ML estimates for possibly hypothetical materials (not first-principles results).

With ML-DFT-r2SCAN, we obtain for W6Mo9In5N25 in P-3m1 an average interband contribution to Im(ε) in the 800–2500 nm range of 8.